Surrogate-model predictions

- TaRu (101) (P4/mmm)/Dy (0001) (P63/mmc): ML-r2SCAN+rVV10 ideal work of separation 3.5 J m⁻²